Learned estimates of DFT results for materials that may not exist:

| compound | space group | theory | electron effective mass including polaronic renormalisation [mₑ] |
|---|---|---|---|
| Ca₃In₂Zr₃O₁₂ | No. 230 | ML-r2SCAN meta-GGA | 0.76 |
| C₁₇H₁₄O₄ | No. 2 | ML-r2SCAN meta-GGA | 7.1 |
| Bi₂Se₂S | No. 166 | ML-r²SCAN+rVV10 and r²SCAN | 0.150 |
| Na(H₃PO₄)(HSeO₄) | No. 4 | ML-r²SCAN+rVV10 and r²SCAN | 1.45 |
| CaRh₂S₂Br₄F₈ | No. 2 | ML-r²SCAN+rVV10 and r²SCAN | 5.0 |
| C₁₀H₁₂BN₃O₂ | No. 7 | ML-r2SCAN meta-GGA | 5.6 |
| Nb₈Si₈Ir₇Pt | No. 225 | ML-r2SCAN meta-GGA | 0.47 |
| Ca₂Zn₅SiMoN₈ | No. 121 | ML-r2SCAN meta-GGA | 0.84 |
| Ba₄CaSn₅O₁₅ | No. 12 | ML-r2SCAN meta-GGA | 0.327 |
| Ca₃AlIn₂As₅ | No. 11 | ML-r²SCAN+rVV10 and r²SCAN | 0.251 |
| BaSm2ZnS5 | I4/mcm | ML-r2SCAN meta-GGA | 0.70 |
| Na₂MoO₃ | No. 14 | ML-r2SCAN meta-GGA | 3.63 |
| Y₂Th₂O₇ | No. 227 | ML-r2SCAN meta-GGA | 1.34 |
| Al₁₂InGaAs₆P₂Se₁₇ | No. 111 | ML-r²SCAN+rVV10 and r²SCAN | 0.47 |
| Sr₂YBO₅ | No. 36 | ML-r2SCAN meta-GGA | 1.02 |
| SnF₄ | No. 139 | ML-r²SCAN+rVV10 and r²SCAN | 1.27 |